Surrogate-model predictions

We ran ML-DFT-HSE06 on F on O's site next to interstitial Na in HfSiO4 (space group I41/amd) and found that its E_b for (F(O)–Naᵢ)²⁻ formed from F(O)⁻ + Naᵢ⁻ (energy cost of separating the pair) is 0.57 eV.

We ran surrogate DFT-HSE06 on an yttrium–beryllium defect pair (Y(Si)–Beᵢ) in sinoite (Si₂N₂O) and found that its E_b for (Y(Si)–Beᵢ)⁺ formed from Y(Si)⁻ + Beᵢ²⁺ (energy cost of separating the pair) is 2.58 eV.

When a tin–beryllium defect pair (Sn(Mo)–Beᵢ) in molybdenite (MoS₂) (space group P6₃/mmc) is calculated with ML-predicted DFT-HSE06, the E_b for Fermi level at the valence band maximum (energy cost of separating the pair) is 1.23 eV.

When a fluorine–tin defect pair (F(P)–Sn(In)) in zinc-blende InP (space group F4̄3m) is calculated with estimated DFT-HSE06, the E_b for (F(P)–Sn(In))⁺ formed from F(P)⁰ + Sn(In)⁺ (energy cost of separating the pair) is 0.72 eV.

We ran ML-predicted DFT-HSE06 on Ba on Si's site next to Ge on Si's site in alpha-quartz SiO2 (space group P3221) and found that its E_b for (Ba(Si)–Ge(Si))²⁺ formed from Ba(Si)²⁺ + Ge(Si)⁰ (energy cost of separating the pair) is 0.38 eV.

When an aluminum–tungsten defect pair (Al(Ge)–W(Ge)) in rutile GeO₂ (space group P4₂/mnm) is calculated with ML-estimated DFT-HSE06, the E_b for (Al(Ge)–W(Ge))⁺ formed from Al(Ge)⁻ + W(Ge)²⁺ (energy cost of separating the pair) is 0.94 eV.

When a vacancy–nickel defect pair (Vac(N)–Niᵢ) in wurtzite GaN is calculated with surrogate DFT-HSE06, the E_b for neutral defects (energy cost of separating the pair) is 1.54 eV.

When platinum at a substitutional site next to vanadium at an interstitial site in c-Si is calculated with ML-predicted DFT-HSE06, the E_b for (Pt(Si)–vanadiumᵢ)⁰ formed from Pt(Si)⁻ + vanadiumᵢ⁺ (energy cost of separating the pair) is 1.47 eV.